* film of Al0.9Sc0.1O0.91N0.39 on GaN: ML-r2SCAN with hybrid band edges (remark: a learned potential made the glass; this method failed a lab check) conduction-edge offset (barrier for electrons) 1.93 eV